Machine-learning estimates, not calculations

ML-predicted HSE06 hybrid DFT gives a fluorine–oxygen defect pair (F_O–O_i) in alpha-Al2O3 a binding energy (positive if they attract) (between neutral defects) of 4.56 eV.